Learned estimates of DFT results for possibly hypothetical materials (not first-principles results).

At the ML-r2SCAN level, FOY (110) (F-43m, No. 216) shows an ionization potential of 5.60 eV.
According to ML-r²SCAN+rVV10, amorphous As28Se72 (remark: a learned potential made the glass) has a formation energy of 0.01 eV/atom.
According to ML-r²SCAN+rVV10, AgBaScTe3 (Cmcm, No. 63) has an electron effective mass of 0.67 m_e.
According to ML-r²SCAN+rVV10, La2NbSe (P-1, No. 2) has an estimated band gap of 0.00 eV.
At the ML-r²SCAN with HSE06 band edges level, a missing strontium atom in O4Sr2Ti (P21/c, No. 14) (at the chemical potential limit most favorable to the defect) (remark: further charges may be stable) shows a formation energy with Fermi level in mid gap of 0.62 eV.
At the ML-r2SCAN level, the interface between WHf and a-Al2O3 (remark: a learned potential made the glass; this method failed a lab check) shows an effective work function of 3.71 eV.
At the ML-HSE06 level, C10Cr8In5Nb12O5 (Pm, No. 6) shows an estimated band gap of 0.00 eV.
At the ML-r²SCAN+U level, CaCu3Mn2O12Ru2 (C2/m, No. 12) shows a formation energy of -1.53 eV/atom.